Al2Ca2Cu3 in No. 12 by ML-r2SCAN → absorptive part of the interband relative permittivity at 5 eV 4.81
Mg4Pt11Mn in Amm2 by ML-r2SCAN → average volume per atom 15.3 A^3/atom
Fe2Ga2LaN in No. 123 by ML-r2SCAN → d(log moment)/d(log volume) 0.97
C6H10SrN8O6 in No. 2 by ML-r2SCAN+rVV10 → estimated slope of the minimum direct gap vs. ln(V/V0) 1.15 eV
O4ScW in No. 13 by ML-r2SCAN+U → net magnetization 0.000 μ_B/atom
CeOF in P4/nmm by ML-r2SCAN+U → electron effective mass along the c axis 18.5 mₑ
SiGe (Ge content 46.875%)/Ga0.65625Sn0.34375 heterostructure on a (001) Ge substrate by ML-HSE06 + SOC → estimated band gap Eg of Ga0.65625Sn0.34375 0.621 eV
CuGe4Pd3Y2 in No. 115 by ML-r2SCAN → luminous transmittance of a 10 nm thick film 39.4 %